ML-r²SCAN gives RhS4TiZr (Cm, #8) a universal anisotropy index of 0.6.